SrAg2GeS4 [I222] / ML-DFT (r2SCAN) / vibrational free energy (50 K) 30.3 meV/atom
Ga$_{3}$InO$_{6}$ [P$\bar{1}$], Cr dopant on a Ga site / ML-r2SCAN, against HSE06's band edges / defect's deepest level, from the nearer band edge 1.28 eV
AlBa$_{7}$Mg$_{15}$Se$_{28}$Zn [I4/mmm] / ML-DFT (r2SCAN) / reflectance (450 nm) 18.6 %
Ge$_{4}$SSe$_{2}$Te [P2/m] / ML-r2SCAN+rVV10 / elastic constant (C66) 49.3 GPa
Pd$_{5}$Sc [Cmmm] / ML-DFT (r2SCAN) / bulk over shear modulus 2.83
CaIn$_{3}$S$_{7}$Sc [P2$_{1}$] / ML-DFT (r2SCAN) / estimated least direct gap 2.20 eV
Zr9MnGa3Fe26Pd9 [R-3m] / ML-DFT (r2SCAN) / elastic constant (C11) 248 GPa
Co$_{3}$NiS$_{5}$Sb$_{3}$ [R3] / ML-DFT (r2SCAN) / log moment slope with log volume 2.64